A fitted model's guesses for real and hypothetical materials.

We ran ML-HSE06 with spin–orbit coupling on the AlGaSb (Al content 6.25%)/InAlAs (In content 31.25%) heterojunction, strained to GaSb (001) (remark: this method failed a lab check) and found that its valence band offset Ev(Al0.0625Ga0.9375Sb) − Ev(In0.3125Al0.6875As) is 0.7 eV. We ran ML-HSE06 with spin–orbit coupling on the Si/AlAsP (P content 87.5%) heterojunction, strained to In0.125Ga0.875As (001) (remark: this method failed a lab check) and found that its valence band offset Ev(Si) − Ev(AlAs0.125P0.875) is 0.6 eV.